Estimated by a model fitted to DFT

formula & system & method & remark & result \\
\hline
monoclinic ZrO2 & Cu substituting for Zr next to W replacing a Zr atom & ML-predicted HSE06 & shallow levels aren't counted & ε(-1/-2) referenced to the valence band edge 3.54 eV \\
4H-SiC & Ti occupying one Si site with the Al-on-C substitution as its nearest neighbour & ML-HSE06 & - & binding energy for E_F pinned at mid-gap 0.35 eV \\
α-Al2O3 & nearest-neighbour configuration of the Si_O substitutional defect and the Fe_Al substitutional defect & ML-predicted HSE06 & - & energy gain upon Fe_Al(-1) + Si_O(-2) → Fe_Al–Si_O(-3) 0.17 eV \\
monoclinic HfO2 & Ag_Hf substitution paired with a missing O atom & ML-predicted HSE06 & shallow levels aren't counted & transition level above valence band (-1/-3) 4.49 eV \\